Co0.5Si0.12B0.38 glass / ML-r2SCAN meta-GGA (remark: a learned potential made the glass) / formation energy: -0.10 eV atom⁻¹